{"compound": "glassy Si₀.₄₄Y₀.₃₂La₀.₂₄O₁.₁₂₆N₀.₃₉₆", "method": "ML-r2SCAN", "remark": "a learned potential made the glass", "ΔE_form [eV/atom]": -2.9}
{"compound": "PbSnO3/Ba0.5Pb0.5ZrO3 on CaZrO3(001)", "method": "an ML model of a dielectric-dependent hybrid + SOC", "remark": "this method failed a lab check", "conduction-band edge of Ba₀.₅Pb₀.₅ZrO₃ above that of PbSnO₃ [eV]": 1.1}
{"compound": "amorphous Y2Zr2O7 on monolayer WSe2", "method": "ML-r²SCAN with hybrid band edges", "remark": "a learned potential made the glass; this method failed a lab check", "electron injection barrier [eV]": 2.1}
{"compound": "glassy (B₂O₃)₀.₅₃(K₂O)₀.₁₆₅(ZnO)₀.₂₆₁(Al₂O₃)₀.₀₄₃", "method": "ML-r²SCAN+rVV10", "remark": "a learned potential made the glass", "density ρ [g/cm3]": 2.5}